Learned estimates of DFT results for real and hypothetical materials (not simulated directly):

When V4Zn2Cr3Fe11Rh2O32 (P-1, #2) is calculated with ML-r²SCAN+U, the estimated E_gap is 0.69 eV.
When Ra3Ta2VO9 (P-3m1, #164) is calculated with ML-r²SCAN+U, the conduction-band effective mass is 1.10 m0.
We ran ML-r²SCAN+rVV10 on glassy Si–N–O–H (58 at.% Si, 15 at.% N, 8 at.% O and 19 at.% H, ρ = 2.040 g/cm³) (remark: a learned potential made the glass) and found that its Young's modulus of elasticity is 76 GPa.
We ran ML-r²SCAN on NaCa4V3O12 (I-42d, #122) and found that its hole mass is 12.5 m0.
When amorphous Ge29Ga6Se55Te10 is calculated with ML-r²SCAN (remark: a learned potential made the glass), the low-frequency dielectric constant is 11.6.
When a (001)-oriented Fe3Ir2 surface (I4/mmm, #139) is calculated with ML-r²SCAN, the work function φ is 4.57 eV.
We ran ML-r²SCAN+rVV10 with HSE06 band edges on the BaMoO4(001)/AgScSe2(10-14) heterojunction and found that its valence band offset of BaMoO4 with respect to AgScSe2 is -3.87 eV.
When MgZnP4 (C2221) is calculated with ML-r²SCAN+rVV10, the bulk modulus B is 65 GPa.
When TiP4Pt10Rh7 (Pmc21) is calculated with ML-r²SCAN, the estimated E_gap is 0.00 eV.
When the In0.5Ga0.5As–Al0.0625Ga0.9375As0.625Sb0.375 heterointerface grown on GaAs(001) is calculated with ML-HSE06 + spin-orbit coupling (remark: this method failed a lab check), the conduction band offset of Al0.0625Ga0.9375As0.625Sb0.375 with respect to In0.5Ga0.5As is 0.52 eV.
When glassy silicon boron oxide (B/(Si+B) = 0.01) is calculated with ML-r²SCAN with HSE06's shift (remark: a learned potential made the glass; this method failed a lab check), the estimated Tauc bandgap E_g is 8.08 eV.
When Eu/Ge(111) is calculated with ML-r²SCAN, the specific interface energy γ_i is -2.12 J m-2.
When NaLi4AgRu2F12 (P21/c, #14) is calculated with ML-HSE, the estimated E_gap is 2.54 eV.
We ran ML-r²SCAN+rVV10 on glassy Ge–Te–Se (24 at.% Ge, 68 at.% Te and 8 at.% Se) (remark: a learned potential made the glass) and found that its mass density is 5.30 g cm⁻³.
When Zn2Te3Si8 (P63mc, #186) is calculated with ML-r²SCANh, the E_f is -0.06 eV per atom.
When CsSO2F (cesium fluorosulfite) (Pnma, #62) is calculated with ML-r²SCAN (remark: without LO-TO splitting), the highest phonon wavenumber at q = 0 (without LO–TO splitting) is 1218 cm⁻¹.
When Ba3Hf2Se7 (I4/mmm, #139) is calculated with ML-r²SCAN+rVV10, the shear modulus is 29.6 GPa.
When neutral V_Pt in ScPtAs (P-62m, #189) (Pt-rich regime) is calculated with ML-r²SCAN, the defect formation energy is 0.81 eV.
When AsUTe6 (Pm-3m) is calculated with ML-r²SCAN+rVV10, the shear modulus is 19.2 GPa.
We ran ML-r²SCAN+rVV10 on a learned potential's paths on K_i diffusion in K2SrCdP2 (P2, #3) (ion charge: 3, path: the easiest) and found that its E_m is 0.24 eV.
We ran ML-r²SCAN+rVV10 on monolayer MoSSe (Se side down) on Ti2CCl2 and found that its unrelaxed interfacial cleavage energy is 0.29 J m-2.
When Sc4RhIr (P4/mmm, #123) is calculated with ML-r²SCAN, the E_f is -0.72 eV per atom.
When glassy P–Te–Se (6 at.% P, 26 at.% Te and 68 at.% Se) is calculated with ML-r²SCAN with HSE06's shift (remark: a learned potential made the glass; this method failed a lab check), the estimated Tauc bandgap E_g is 0.96 eV.
When LaTaO4(100) on top of Y2SiO5(10-1) is calculated with ML-r²SCAN+rVV10 (remark: this method failed a lab check), the work of interfacial separation is 1.34 J m-2.
We ran ML-r²SCAN+rVV10 on ML WSe2 in contact with RuO2(110) and found that its unrelaxed interfacial cleavage energy is 0.42 J m-2.
We ran ML-r²SCAN on Ca2NbRh3Be12 (P6/mmm) and found that its electron-phonon resistivity at 300 K is 21.8 uOhm cm.
We ran ML-r²SCAN+rVV10 on Mg2Cr2S5 (P2/m, #10) (remark: without LO-TO splitting) and found that its highest phonon wavenumber at q = 0 (without LO–TO splitting) is 389 cm⁻¹.
When a (20-1)-oriented Ba2ScIn3BiO11 surface (C2/m, #12) is calculated with ML-r²SCAN, the Cl adsorption energy (r2SCAN) is -0.31 eV.
When a (10-10)-oriented Nb4GaC3 surface (P63/mmc, #194) is calculated with ML-r²SCAN, the work function φ is 3.82 eV.
When GaTa2N3 (P-3m1, #164) is calculated with ML-r²SCAN, the bulk modulus B is 233 GPa.
We ran ML-r²SCAN on Te in an hcp Co matrix (T = 500 K) and found that its ΔG_seg at grain boundaries is -0.78 eV.
We ran ML-HSE06 + spin-orbit coupling on the In0.8125Ga0.1875As–GaAs0.5Sb0.5 heterointerface grown on InP(110) (remark: this method failed a lab check) and found that its conduction band offset of GaAs0.5Sb0.5 with respect to In0.8125Ga0.1875As is 0.52 eV.